Machine-learning estimates (not first-principles results):

a-Ga0.71In0.2Si0.09O1.55
functional: ML-r²SCAN with HSE06's shift
remark: a learned potential made the glass; this method failed a lab check
estimated Tauc gap: 3.14 eV

gallium-lithium-arsenic-antimony metallic glass (43 at.% Ga, 34 at.% Li, 4 at.% As and 19 at.% Sb)
functional: ML-r²SCAN with HSE06's shift
remark: a learned potential made the glass; this method failed a lab check
estimated Tauc gap: 1.19 eV

amorphous lanthanum hafnium zirconium oxynitride (Hf/(La+Hf+Zr) = 0.29, Zr/(La+Hf+Zr) = 0.25, N/(N+O) = 0.15)
functional: ML-r²SCAN with HSE06's shift
remark: a learned potential made the glass; this method failed a lab check
estimated Tauc gap: 3.84 eV

amorphous hafnium aluminum oxynitride (Al/(Hf+Al) = 0.14, N/(N+O) = 0.5)
functional: ML-r²SCAN with HSE06's shift
remark: a learned potential made the glass; this method failed a lab check
estimated Tauc gap: 3.31 eV

amorphous Sn22Zn11Al8Te59
functional: ML-r²SCAN with HSE06's shift
remark: a learned potential made the glass; this method failed a lab check
estimated Tauc gap: 0.64 eV

amorphous Cu74Si26 oxynitride with 15% N
functional: ML-r²SCAN with HSE06's shift
remark: a learned potential made the glass; this method failed a lab check
estimated Tauc gap: 3.35 eV

a-Al0.8Mg0.15Hf0.05O1.45
functional: ML-r²SCAN with HSE06's shift
remark: a learned potential made the glass; this method failed a lab check
estimated Tauc gap: 5.62 eV

a-Ge0.31Si0.64S0.05
functional: ML-r²SCAN with HSE06's shift
remark: a learned potential made the glass; this method failed a lab check
estimated Tauc gap: 1.06 eV

a-Ge0.15Sb0.36Se0.23S0.26
functional: ML-r²SCAN with HSE06's shift
remark: a learned potential made the glass; this method failed a lab check
estimated Tauc gap: 0.93 eV

amorphous Ge54Zr33Hf13 oxide
functional: ML-r²SCAN with HSE06's shift
remark: a learned potential made the glass; this method failed a lab check
estimated Tauc gap: 5.12 eV

amorphous Si81Nb19 oxynitride with 50% N
functional: ML-r²SCAN with HSE06's shift
remark: a learned potential made the glass; this method failed a lab check
estimated Tauc gap: 3.40 eV

a-Al0.54Mg0.23Si0.14K0.09O1.36
functional: ML-r²SCAN with HSE06's shift
remark: a learned potential made the glass; this method failed a lab check
estimated Tauc gap: 5.32 eV

a-Hf0.55Ge0.26Zr0.11Ti0.08O2
functional: ML-r²SCAN with HSE06's shift
remark: a learned potential made the glass; this method failed a lab check
estimated Tauc gap: 4.61 eV

a-Sn0.41Te0.5S0.09
functional: ML-r²SCAN with HSE06's shift
remark: a learned potential made the glass; this method failed a lab check
estimated Tauc gap: 0.48 eV

amorphous lanthanum aluminum hafnium oxynitride (Al/(La+Al+Hf) = 0.35, Hf/(La+Al+Hf) = 0.26, N/(N+O) = 0.2)
functional: ML-r²SCAN with HSE06's shift
remark: a learned potential made the glass; this method failed a lab check
estimated Tauc gap: 4.05 eV

a-Ba0.83Si0.17O1.17
functional: ML-r²SCAN with HSE06's shift
remark: a learned potential made the glass; this method failed a lab check
estimated Tauc gap: 4.03 eV

a-Nb0.78Hf0.13Zr0.09O2.39
functional: ML-r²SCAN with HSE06's shift
remark: a learned potential made the glass; this method failed a lab check
estimated Tauc gap: 4.21 eV

amorphous Zr64Hf23Y13 oxynitride with 50% N
functional: ML-r²SCAN with HSE06's shift
remark: a learned potential made the glass; this method failed a lab check
estimated Tauc gap: 3.05 eV

a-Hf0.79Ta0.12Ge0.09O2.06
functional: ML-r²SCAN with HSE06's shift
remark: a learned potential made the glass; this method failed a lab check
estimated Tauc gap: 5.11 eV

a-Y0.52Al0.27Sn0.21O1.6
functional: ML-r²SCAN with HSE06's shift
remark: a learned potential made the glass; this method failed a lab check
estimated Tauc gap: 4.40 eV

a-Hf0.47Al0.29Si0.24O1.86
functional: ML-r²SCAN with HSE06's shift
remark: a learned potential made the glass; this method failed a lab check
estimated Tauc gap: 5.85 eV

a-Al0.78Ge0.11Zn0.11O1.5
functional: ML-r²SCAN with HSE06's shift
remark: a learned potential made the glass; this method failed a lab check
estimated Tauc gap: 4.67 eV

a-Al0.48Nb0.29La0.23O1.79
functional: ML-r²SCAN with HSE06's shift
remark: a learned potential made the glass; this method failed a lab check
estimated Tauc gap: 4.62 eV

a-Bi0.46Ga0.31Te0.23
functional: ML-r²SCAN with HSE06's shift
remark: a learned potential made the glass; this method failed a lab check
estimated Tauc gap: 0.51 eV

amorphous silicon tantalum oxynitride (Ta/(Si+Ta) = 0.21, N/(N+O) = 0.74)
functional: ML-r²SCAN with HSE06's shift
remark: a learned potential made the glass; this method failed a lab check
estimated Tauc gap: 3.51 eV

amorphous silicon calcium zirconium oxynitride (Ca/(Si+Ca+Zr) = 0.33, Zr/(Si+Ca+Zr) = 0.1, N/(N+O) = 0.5)
functional: ML-r²SCAN with HSE06's shift
remark: a learned potential made the glass; this method failed a lab check
estimated Tauc gap: 3.96 eV

a-Nb0.96Zr0.04O2.48
functional: ML-r²SCAN with HSE06's shift
remark: a learned potential made the glass; this method failed a lab check
estimated Tauc gap: 4.14 eV

amorphous Ge56Sb12Te32
functional: ML-r²SCAN with HSE06's shift
remark: a learned potential made the glass; this method failed a lab check
estimated Tauc gap: 0.32 eV

amorphous Al45Ge23B19Ti13 oxide
functional: ML-r²SCAN with HSE06's shift
remark: a learned potential made the glass; this method failed a lab check
estimated Tauc gap: 4.53 eV

a-Si0.5Ca0.31B0.19O1.59
functional: ML-r²SCAN with HSE06's shift
remark: a learned potential made the glass; this method failed a lab check
estimated Tauc gap: 6.71 eV

amorphous Ge60Hf40 oxynitride with 37% N
functional: ML-r²SCAN with HSE06's shift
remark: a learned potential made the glass; this method failed a lab check
estimated Tauc gap: 3.61 eV

a-Zr0.53La0.33Hf0.14O1.83
functional: ML-r²SCAN with HSE06's shift
remark: a learned potential made the glass; this method failed a lab check
estimated Tauc gap: 5.23 eV